Machine-learning estimates, not calculations

Calculations on the SrMg(110) [Pm-3m]/LaAlO3(110) [Pm-3m] interface with ML-predicted r2SCAN+rVV10 (remark: this method failed a lab check: work of separation) yield a work of separation of 1.16 J m⁻².
With ML-predicted r2SCAN+rVV10, we obtain for the HfGe2(010) [Cmcm]/Sr3SnO(100) [Pm-3m] interface a work of separation of 2.05 J m⁻².
Calculations on Al3Sc(111) on ZrSiO4(100) (zircon structure) with ML-predicted r2SCAN+rVV10 (remark: this method failed a lab check: a work of adhesion's change between two substrates) yield a work of separation of 1.09 J m⁻².
Calculations on Zr(0001) bonded to Sc-terminated ScB2(0001) (aluminium diboride type) with ML-predicted r2SCAN+rVV10 (remark: this method has passed no lab check, and failed one on pairs that react) yield a work of separation of 3.08 J m⁻².
With ML-predicted r2SCAN+rVV10, we obtain for the Ag(110) [Fm-3m]/Tc(0001) [P6_3/mmc] interface a work of separation of 2.79 J m⁻².
Calculations on the Ta2GaC(0001) [P6_3/mmc]/CoAl(110) [Pm-3m] interface with ML-predicted r2SCAN+rVV10 yield a work of separation of 5 J m⁻².
With ML-predicted r2SCAN+rVV10, we obtain for Cd(0001) bonded to SrF2(111) (fluorite type) (remark: this method failed a lab check: a work of adhesion's change between two substrates) a work of separation of 0.32 J m⁻².
Calculations on the Pt2Si3(10-10) [P6_3/mmc]/Ba3TiS5(001) [I4/mcm] interface with ML-predicted r2SCAN+rVV10 (remark: this method failed a lab check: work of separation) yield a work of separation of 1.06 J m⁻².
With ML-predicted r2SCAN+rVV10, we obtain for P212121 Ag2SiO3(010) on R-3c Al2O3(01-12) a work of separation of 1.21 J m⁻².
With ML-predicted r2SCAN+rVV10, we obtain for P6222 TaGe2(10-10) on I41/a CaWO4(112) (remark: this method failed a lab check: work of separation) a work of separation of 1.13 J m⁻².
With ML-predicted r2SCAN+rVV10, we obtain for the YH2(111) [Fm-3m]/Yb(111) [Fm-3m] interface a work of separation of 1.62 J m⁻².
Calculations on the TmAu(100) [Pm-3m]/NdSF(001) [P4/nmm] interface with ML-predicted r2SCAN+rVV10 (remark: this method failed a lab check: work of separation) yield a work of separation of 1.97 J m⁻².
With ML-predicted r2SCAN+rVV10, we obtain for the AgLaOS(102) [P4/nmm]/CaCl2(010) [Pnnm] interface a work of separation of 0.71 J m⁻².
Calculations on the Fe2B(001) [I4/mcm]/YNi2(100) [Fd-3m] interface with ML-predicted r2SCAN+rVV10 yield a work of separation of 4.42 J m⁻².
With ML-predicted r2SCAN+rVV10, we obtain for the TiRe(111) [Pm-3m]/HfZrO4(001) [P-1] [baddeleyite (001)] interface (remark: this method failed a lab check: work of separation) a work of separation of 2.58 J m⁻².
With ML-predicted r2SCAN+rVV10, we obtain for the Sr2PdO3(001) [Immm]/MgF2(110) [P4_2/mnm] interface a work of separation of 0.63 J m⁻².
With ML-predicted r2SCAN+rVV10, we obtain for Pm-3m MgAg(100) on P6/mmm BaAg5(11-21) a work of separation of 1.8 J m⁻².
With ML-predicted r2SCAN+rVV10, we obtain for the PtSn2(110) [Fm-3m]/NbB(001) [Cmcm] interface a work of separation of 2.63 J m⁻².
Calculations on P4/mbm KAlF4(001) on Pnna GeAsSe(001) with ML-predicted r2SCAN+rVV10 yield a work of separation of 0.13 J m⁻².
With ML-predicted r2SCAN+rVV10, we obtain for R-3m Bi2Te2Se(0001) on Fm-3m Ar(111) a work of separation of 0.15 J m⁻².
Calculations on Al3Sc(111) bonded to LaScO3(001) (orthorhombic perovskite type) with ML-predicted r2SCAN+rVV10 (remark: this method failed a lab check: a work of adhesion's change between two substrates) yield a work of separation of 1.37 J m⁻².
Calculations on Pd(111) bonded to HfO2(001) (tetragonal zirconia structure) with ML-predicted r2SCAN+rVV10 (remark: this method failed a lab check: a work of adhesion's change between two substrates) yield a work of separation of 1.32 J m⁻².
With ML-predicted r2SCAN+rVV10, we obtain for P212121 BaSiO3(001) on R-3c AlF3(0001) a work of separation of 0.57 J m⁻².
Calculations on the NdTe(100) [Fm-3m]/NdCd(100) [Pm-3m] interface with ML-predicted r2SCAN+rVV10 yield a work of separation of 1.52 J m⁻².